Machine-learning estimates, not calculations

With ML-estimated r2SCAN+rVV10, we obtain for P63/mmc WS2(0001) on Cmcm AgCuS(001) a work of separation of 0.38 J/m². With ML-estimated r2SCAN+rVV10, we obtain for I41/amd YSi2(101) on P4/mmm TiAl(110) a work of separation of 2.74 J/m². With ML-estimated r2SCAN+rVV10, we obtain for a Pm-3m ThRh<sub>3</sub>(100)/I-43d Y<sub>2</sub>C<sub>3</sub>(100) junction a work of separation of 3.9 J/m². Calculations on P63/mmc NbSe2(0001) on Fm-3m NaBr(100) with ML-estimated r2SCAN+rVV10 (remark: this method failed a lab check: work of separation) yield a work of separation of 0.25 J/m². With ML-estimated r2SCAN+rVV10, we obtain for a F-43m SiC(110)/Pnma YAlO<sub>3</sub>(001) junction a work of separation of 3.56 J/m². With ML-estimated r2SCAN+rVV10, we obtain for I4/mcm Ta2Si(101) on Fm-3m LaSb(100) a work of separation of 1.89 J/m². Calculations on a Pnma Ni<sub>2</sub>Ge(100)/Im-3m Na(110) junction with ML-estimated r2SCAN+rVV10 yield a work of separation of 1.51 J/m². With ML-estimated r2SCAN+rVV10, we obtain for the Pt<sub>3</sub>Sn(111)–Sn-terminated 211 MAX-structured Ti<sub>2</sub>SnC(0001) interface (remark: this method has passed no lab check, and failed one on pairs that react) a work of separation of 2.55 J/m². Calculations on a P-62m Pd<sub>2</sub>Si(10-10)/P6<sub>3</sub>/m Ti<sub>3</sub>Se<sub>4</sub>(10-10) junction with ML-estimated r2SCAN+rVV10 yield a work of separation of 1.75 J/m². Calculations on Y(0001) on MoC(10−11) (tungsten carbide structure) with ML-estimated r2SCAN+rVV10 (remark: this method has passed no lab check, and failed one on pairs that react) yield a work of separation of 3.37 J/m². Calculations on a P6<sub>3</sub>/mmc PtSn(10-10)/P4/mbm V<sub>3</sub>B<sub>2</sub>(201) junction with ML-estimated r2SCAN+rVV10 yield a work of separation of 3 J/m². Calculations on a P4<sub>2</sub>/mnm RuO<sub>2</sub>(110)/P6/mmm NdGa<sub>2</sub>(0001) junction with ML-estimated r2SCAN+rVV10 yield a work of separation of 4.6 J/m². Calculations on a P6<sub>3</sub>/mmc Zr(10-11)/P6<sub>3</sub>/mmc MoTe<sub>2</sub>(0001) junction with ML-estimated r2SCAN+rVV10 (remark: this method failed a lab check: work of separation) yield a work of separation of 1.75 J/m². Calculations on a Fm-3m ThN(111)/Fd-3m Bi<sub>2</sub>Ir<sub>2</sub>O<sub>7</sub>(111) junction with ML-estimated r2SCAN+rVV10 yield a work of separation of 6.36 J/m². Calculations on the TiAl(101)–Si-terminated X1 oxyorthosilicate-structured La<sub>2</sub>SiO<sub>5</sub>(010) interface with ML-estimated r2SCAN+rVV10 (remark: this method failed a lab check: a work of adhesion's change between two substrates) yield a work of separation of 1.19 J/m². Calculations on an I4/mmm Ba<sub>2</sub>HfS<sub>4</sub>(110)/R-3m RbNdO<sub>2</sub>(10-14) junction with ML-estimated r2SCAN+rVV10 yield a work of separation of 0.72 J/m². Calculations on a F-43m NbFeSb(100)/Pa-3 PtAs<sub>2</sub>(100) junction with ML-estimated r2SCAN+rVV10 yield a work of separation of 2.76 J/m². Calculations on a P3<sub>1</sub>12 V<sub>6</sub>C<sub>5</sub>(0001)/Pnma Cr<sub>3</sub>C(010) junction with ML-estimated r2SCAN+rVV10 yield a work of separation of 6.74 J/m². With ML-estimated r2SCAN+rVV10, we obtain for Cmcm BaPdS2(110) on I4/mmm Dy2O2Te(101) a work of separation of 0.88 J/m². With ML-estimated r2SCAN+rVV10, we obtain for Hf(0001) on O-ended PtCoO2(01−11) (delafossite structure) (remark: this method has passed no lab check, and failed one on pairs that react) a work of separation of 5.38 J/m². With ML-estimated r2SCAN+rVV10, we obtain for a P-31c Ti<sub>3</sub>O(10-10)/R-3m B<sub>6</sub>O(10-11) junction (remark: this method failed a lab check: work of separation) a work of separation of 3.9 J/m². Calculations on a Cmcm Fe<sub>3</sub>Al<sub>2</sub>Si<sub>4</sub>(010)/P4/mbm Mo<sub>3</sub>B<sub>2</sub>(110) junction with ML-estimated r2SCAN+rVV10 yield a work of separation of 4.16 J/m². Calculations on P63/mcm Hf5Ge3(10-10) on Fd-3m LaRh2(110) with ML-estimated r2SCAN+rVV10 yield a work of separation of 4.87 J/m². With ML-estimated r2SCAN+rVV10, we obtain for I-42d CuInS2(101) on F-43m InP(110) a work of separation of 0.95 J/m².